Predictions of a model fitted to DFT for known or invented materials (not simulated directly).

When the β-(Al0.625Ga0.375)2O3–β-Ga2O3 heterointerface, pseudomorphic on β-Al0.75In0.5Ga0.75O3(−201) is calculated with an ML model of a dielectric-dependent hybrid with spin–orbit coupling (remark: this method failed a lab check), the valence band lineup (β-Al1.25Ga0.75O3 measured from β-Ga2O3) is -0.24 eV.

When BiSc0.75In0.25O3/BaHf0.5Sn0.5O3 on SrZr0.5Hf0.5O3(001) is calculated with an ML model of a dielectric-dependent hybrid with spin–orbit coupling (remark: this method failed a lab check), the valence band lineup (BiSc0.75In0.25O3 measured from BaHf0.5Sn0.5O3) is 1.16 eV.